ML estimates for materials that may not exist.

Task: estimate the ML-r2SCAN+rVV10 with HSE06 band edges result for monolayer WSSe (Se side down) on Pd(100) (remark: this method failed a lab check).
Answer: n-type Schottky barrier height 1.25 eV

Q: What does ML-r2SCAN+rVV10 with HSE06 band edges give for the 1L-WSi2N4/Sb(01-12) interface (remark: this method failed a lab check)?
A: The n-type Schottky barrier height is 1.11 eV.

Task: estimate the ML-r2SCAN+rVV10 with HSE06 band edges result for the 1L-ZrS3/Sn(100) interface (remark: this method failed a lab check).
Answer: n-type Schottky barrier height 0.11 eV

Q: What does ML-r2SCAN+rVV10 with HSE06 band edges give for the 1L-WSe2/TiSe2 interface (remark: this method failed a lab check)?
A: The n-type Schottky barrier height is 1.80 eV.